Surrogate-model predictions for real and hypothetical materials (not first-principles results).

Q: What does ML-hybrid DFT (HSE06) give for PrSnAs₂P₂IO₁₀ (P-1, triclinic)?
A: The electronic dielectric constant is 3.50.

Task: estimate the ML-DFT (r2SCAN) result for Al2Ni3Ag4Pd3 (P-1).
Answer: formation energy from the elements -0.22 eV/atom

Q: What does ML-r²SCAN+rVV10 give for AlC₃N₅ (Pnma, orthorhombic)?
A: The formation energy from the elements is -0.22 eV/atom.

Task: estimate the ML-r²SCAN+U result for Sr₃CoO₅ (I4/mcm, tetragonal).
Answer: shear elastic modulus 48.1 GPa

Q: What does ML-r²SCAN+rVV10 with HSE06 band edges give for Fm-3m Na2S(110) on R-3m Bi2Te3(0001)?
A: The barrier height for holes going from the film to the substrate is -0.47 eV.

Task: estimate the ML-DFT (r2SCAN) result for the (01-15) surface of Ca4MnO6 (R-3c) (from the bulk band edges).
Answer: VBM depth below vacuum 4.52 eV

Task: estimate the ML-DFT (r2SCAN) result for a Be₂Si₉Te₂₀(001) slab (I-42m, tetragonal).
Answer: surface formation energy 0.09 J/m2

Q: What does ML-r²SCAN with HSE06 band edges give for BePd on InGaP₂ (110) (remark: this method failed a lab check)?
A: The barrier height Φ_Bn is 0.83 eV.